All values below are estimates from a machine-learned model of what the named method would give, not calculations or measurements. Some random noise has been added.

ML-predicted HSE06 hybrid DFT | the W-vacancy pair (W(B)–Vac(B)) in h-boron nitride (P6₃/mmc, No. 194) | pair binding energy (neutral pair from neutral constituents, > 0 is attractive) | 4.8 eV
Based on ML-predicted HSE06 hybrid DFT, the binding energy (positive if they attract) (between neutral defects) for a Sc–Ag defect pair (Scᵢ–Agᵢ) in C-type Y₂O₃ is estimated at 1.1 eV.
If you need the Eb (neutral pair from neutral constituents, isolated defects minus complex) for a vacancy of Ca next to H on F's site in CaF2 (Fm-3m), ML-predicted HSE06 hybrid DFT gives about 3.61 eV.
Modelling an Y–Sc defect pair (Y_Zr–Sc_i) in monoclinic zirconium oxide with ML-predicted HSE06 hybrid DFT, one finds that the binding energy (isolated defects minus complex) for neutral defects is 4.9 eV.
Result for the complex formed by a substitutional tantalum impurity at the zinc site and the gold interstitial in cubic zinc sulphide, ML-predicted HSE06 hybrid DFT level, E<sub>b</sub> for neutral defects (positive means attraction): about 2.07 eV.
With exchange and correlation described by ML-predicted HSE06 hybrid DFT, the binding energy (neutral pair relative to its separate neutral parts, positive if bound) for a defect pair in 1L-MoTe2 with the Te vacancy next to the Al_Te substitutional defect is about 0.34 eV.
The ML-predicted HSE06 hybrid DFT prediction for the binding energy E_b for neutral pair from neutral constituents (energy cost of separating the pair) of Ag on Sn's site next to Fe on Sn's site in rutile SnO2 (P42/mnm) is 0.7 eV.
The ML-predicted HSE06 hybrid DFT functional places the binding energy (positive if they attract) (between neutral defects) for As on O's site next to interstitial O in MgO (Fm-3m) at about 0.8 eV.
Using ML-predicted HSE06 hybrid DFT, we find that the binding energy of the complex (neutral pair from neutral constituents, positive = bound) for a complex of a Te substitutional on S and a Li interstitial (Te_S–Liᵢ) in 2H-MoS₂ (No. 194) is 0.14 eV.
As for an extra lithium atom on the monolayer and a single carbon adatom side by side in 1L-WSe2, the binding energy (neutral pair relative to its separate neutral parts, positive if bound) with ML-predicted HSE06 hybrid DFT comes out at 2.6 eV.
What does ML-predicted HSE06 hybrid DFT give for the binding energy (energy cost of separating the pair) for neutral pair from neutral constituents of a complex of Co in an interstitial position and W in an interstitial position in 4H-carborundum (P6_3mc)? 2.31 eV.
The short answer is that the ML-predicted HSE06 hybrid DFT binding energy of the complex (neutral defects, positive = bound) for a Zr interstitial adjacent to H on the O site in bixbyite In2O3 is about -0.04 eV.
If you need the pairing energy for neutral defects (positive = bound) for a vacancy of Te next to interstitial S in ZnTe (F-43m), ML-predicted HSE06 hybrid DFT gives 5.0 eV.
Here the binding energy (positive if they attract) (between neutral defects) for the (B_{i}–Ta_{Ge}) defect complex in rutile GeO2 (P42/mnm) is given by ML-predicted HSE06 hybrid DFT as -0.1 eV.
